- amorphous Ti₀.₇₄B₀.₂₆Ox: ML-r2SCAN with HSE06's shift (remark: a learned potential made the glass; this method failed a lab check) predicted Tauc gap 4.07 eV
- Mn6Nb3Zn3NiRh11 (P3m1): ML-r²SCAN predicted band gap 0.00 eV
- InSiTe₃ (C2/m), Fe-on-Te substitution, in the growth limit that most favours this defect: ML-r2SCAN+rVV10 with HSE06 band edges (remark: further charges may be stable) formation energy with Fermi level in mid gap 2.31 eV
- Se (P3121), Br on Se's site: ML-r2SCAN+rVV10 with HSE06 band edges (remark: further charges may be stable) transition level above valence band (0/-1) 0.89 eV